Machine-learning estimates, not calculations

1. AlTi$_4$N$_3$(0001) (P6$_3$/mmc) on BaAg$_5$(0001) (P6/mmm): ML-estimated r2SCAN+rVV10 work of separation 3.11 J/m²
2. MgI$_2$(0001) (P$\bar{3}$m1) on InS(010) (Pnnm): ML-estimated r2SCAN+rVV10 work of separation 0.2 J/m²
3. TaN(10$\bar{1}$0) (P$\bar{6}$m2) on CaIn$_2$P$_2$(0001) (P6$_3$/mmc): ML-estimated r2SCAN+rVV10 (remark: this method failed a lab check: work of separation) work of separation 1.42 J/m²
4. Ag(110) (Fm$\bar{3}$m) on YNiSb(100) (F$\bar{4}$3m): ML-estimated r2SCAN+rVV10 (remark: this method failed a lab check: work of separation) work of separation 1.7 J/m²
5. Cu$_2$S(101) (P4$_3$2$_1$2) on LaCuO$_2$(01$\bar{1}$2) (R$\bar{3}$m): ML-estimated r2SCAN+rVV10 work of separation 0.69 J/m²
6. Pnma Cd2GeAs4(001) on I-42d SiO2(110): ML-estimated r2SCAN+rVV10 work of separation 1.03 J/m²
7. Gd$_2$BiO$_2$(103) (I4/mmm) on BaF$_2$(111) (Fm$\bar{3}$m): ML-estimated r2SCAN+rVV10 (remark: this method failed a lab check: work of separation) work of separation 0.86 J/m²
8. P21/m Nb2Se3(10-1) on R-3m PdCoO2(01-12): ML-estimated r2SCAN+rVV10 work of separation 0.67 J/m²
9. PtCoO$_2$(01$\bar{1}$2) (R$\bar{3}$m) on ScAl$_3$(100) (Pm$\bar{3}$m): ML-estimated r2SCAN+rVV10 work of separation 3.16 J/m²
10. Zr$_9$S$_2$(001) (I4$_1$/amd) on CsCuO(100) (Cmcm): ML-estimated r2SCAN+rVV10 (remark: this method failed a lab check: work of separation) work of separation 1.35 J/m²
11. LiC(011) (Immm) on MgI$_2$(01$\bar{1}$1) (P$\bar{3}$m1): ML-estimated r2SCAN+rVV10 work of separation 0.34 J/m²
12. Mo$_3$Ge(100) (Pm$\bar{3}$n) on C(0001) (P6$_3$/mmc): ML-estimated r2SCAN+rVV10 work of separation 1.04 J/m²
13. VN(100) (Fm$\bar{3}$m) on SrAl$_4$O$_7$(001) (C2/c): ML-estimated r2SCAN+rVV10 (remark: this method failed a lab check: work of separation) work of separation 1.46 J/m²
14. CrB(021) (Cmcm) on K$_2$SiF$_6$(111) (Fm$\bar{3}$m): ML-estimated r2SCAN+rVV10 (remark: this method failed a lab check: work of separation) work of separation 0.17 J/m²
15. LaPd$_3$(100) (Pm$\bar{3}$m) on CuGaO$_2$(01$\bar{1}$2) (R$\bar{3}$m): ML-estimated r2SCAN+rVV10 (remark: this method failed a lab check: work of separation) work of separation 1.64 J/m²
16. ScRh$_3$(100) (Pm$\bar{3}$m) on Hf$_5$Te$_4$(110) (I4/m): ML-estimated r2SCAN+rVV10 work of separation 2.83 J/m²